Machine-learning estimates, not calculations

Crystal	Functional	Remark	Work of separation W$_{sep}$ [J/m^2]
W(110) [Pm$\bar{3}$n] grown on Cd(0001) [P6$_3$/mmc]	ML-estimated r2SCAN+rVV10	-	2.75
I4/mcm TiSb2(110) on Pna21 BeSiN2(100)	ML-estimated r2SCAN+rVV10	this method failed a lab check: work of separation	1.85
Ti(0001) [P6$_3$/mmc] grown on Pb$_2$OClF(010) [Cmme]	ML-estimated r2SCAN+rVV10	this method failed a lab check: work of separation	1.2
PaAs(100) [Fm$\bar{3}$m] grown on IrGe(001) [Pnma]	ML-estimated r2SCAN+rVV10	-	2.24
V$_8$N(100) [P4$_2$/mnm] grown on HoTe(100) [Fm$\bar{3}$m]	ML-estimated r2SCAN+rVV10	-	2.48
P63/mmc Ti2GaC(0001) on P63/mmc Lu(0001)	ML-estimated r2SCAN+rVV10	-	3.36
P-62m TaN(10-10) on Pnma NaMgF3(001)	ML-estimated r2SCAN+rVV10	this method failed a lab check: work of separation	1.47
TmMg(110) [Pm$\bar{3}$m] grown on Pd(110) [Fm$\bar{3}$m]	ML-estimated r2SCAN+rVV10	-	4.65
WC(10$\bar{1}$0) [P$\bar{6}$m2] grown on HfIr$_3$(100) [Pm$\bar{3}$m]	ML-estimated r2SCAN+rVV10	-	6.6
RuB$_2$(100) [Pmmn] grown on Pt$_2$Si(101) [I4/mmm]	ML-estimated r2SCAN+rVV10	-	3.13
Au(100) [Fm$\bar{3}$m] grown on RhSi(110) [P2$_1$3]	ML-estimated r2SCAN+rVV10	-	2.59
Ba$_2$PbO$_4$(001) [I4/mmm] grown on GeS(100) [Pnma]	ML-estimated r2SCAN+rVV10	-	0.92
I4/mcm Ta2B(211) on P4/mmm TiAlN2(001) [rock salt (100)]	ML-estimated r2SCAN+rVV10	-	2.89
MnAl(001) [P4/mmm] grown on NiAs(10$\bar{1}$1) [P6$_3$/mmc]	ML-estimated r2SCAN+rVV10	-	3.35
SrSb$_2$O$_6$(10$\bar{1}$2) [P$\bar{3}$1m] grown on CaHCl(001) [P4/nmm]	ML-estimated r2SCAN+rVV10	-	0.6
VB(010) [Cmcm] grown on FeB(110) [Pnma]	ML-estimated r2SCAN+rVV10	-	5.01
Fm-3m Li2O(111) on I4/mmm Rb2HgO2(001)	ML-estimated r2SCAN+rVV10	-	0.29
Tl(0001) on a MoN-terminated MoN(11$\bar{2}$0) substrate	ML-estimated r2SCAN+rVV10	this method has passed no lab check, and failed one on pairs that react	1.52
Cr$_5$B$_3$(112) [I4/mcm] grown on CaPtO$_3$(010) [Cmcm]	ML-estimated r2SCAN+rVV10	this method failed a lab check: work of separation	4.99
Al(111) on a TiB(210) substrate	ML-estimated r2SCAN+rVV10	this method has passed no lab check, and failed one on pairs that react	3.43
Co$_2$FeAl(110) [Fm$\bar{3}$m] grown on In(101) [I4/mmm]	ML-estimated r2SCAN+rVV10	-	2.16
La(0001) [P6$_3$/mmc] grown on NbRu(111) [P4/mmm]	ML-estimated r2SCAN+rVV10	-	3.72
SrN$_6$(011) [Fddd] grown on Mg$_2$Sn(110) [Fm$\bar{3}$m]	ML-estimated r2SCAN+rVV10	-	0.58
Cmcm TiSi2(001) on P63/mmc Hf2S(10-12)	ML-estimated r2SCAN+rVV10	-	3.35
Pm-3m ScPd3(110) on Cmce KO(110)	ML-estimated r2SCAN+rVV10	this method failed a lab check: work of separation	1.01
P63mc MoN(11-20) on Pm-3m CuAu3(110)	ML-estimated r2SCAN+rVV10	-	2.69
Cu$_2$CdSnTe$_4$(103) [I$\bar{4}$2m] grown on ZrS$_2$(0001) [P$\bar{3}$m1]	ML-estimated r2SCAN+rVV10	-	0.24
CuAl$_2$(110) [I4/mcm] grown on LaSeF(0001) [P6$_3$/mmc]	ML-estimated r2SCAN+rVV10	this method failed a lab check: work of separation	1.12
Cmcm CaAg(010) on P63/mmc Tm(0001)	ML-estimated r2SCAN+rVV10	-	1.54
Pb(001) on a C49-type TiSi$_2$(010) substrate	ML-estimated r2SCAN+rVV10	this method has passed no lab check, and failed one on pairs that react	1.3
Fe$_3$O$_4$(100) [Fd$\bar{3}$m] grown on Sr$_3$P$_4$(100) [Fdd2]	ML-estimated r2SCAN+rVV10	this method failed a lab check: work of separation	1.12
Mn$_2$Au(110) [I4/mmm] grown on Ta$_3$B$_2$(100) [P4/mbm]	ML-estimated r2SCAN+rVV10	-	3.54